{"formula": "monoclinic Ba2 Cd1 H6", "sg": "P21/c, monoclinic", "xc": "ML-r²SCAN", "hydrostatic bulk modulus [GPa]": 31}
{"formula": "Pd4Pt2Ni", "sg": "P2/m", "xc": "ML-r²SCAN", "hydrostatic bulk modulus [GPa]": 205}
{"formula": "tetragonal Li2 Te3 Zr1", "sg": "I41md, tetragonal", "xc": "ML-r²SCAN+rVV10", "hydrostatic bulk modulus [GPa]": 33}
{"formula": "tetragonal Fe1 Ga2 Ni5", "sg": "I4/mmm, tetragonal", "xc": "ML-r²SCAN", "hydrostatic bulk modulus [GPa]": 193}
{"formula": "orthorhombic Ga1 Li1 O10 Se4", "sg": "Pnc2, orthorhombic", "xc": "ML-r²SCAN+U", "hydrostatic bulk modulus [GPa]": 55}
{"formula": "Tl2SnS3", "sg": "C2/m", "xc": "ML-r²SCAN+rVV10", "hydrostatic bulk modulus [GPa]": 27}
{"formula": "orthorhombic Co1 Cu1 Ni1 O2", "sg": "Pmma, orthorhombic", "xc": "ML-r²SCAN", "hydrostatic bulk modulus [GPa]": 146}
{"formula": "orthorhombic Ni2 Sn1", "sg": "Pnma, orthorhombic", "xc": "ML-r²SCAN", "hydrostatic bulk modulus [GPa]": 160}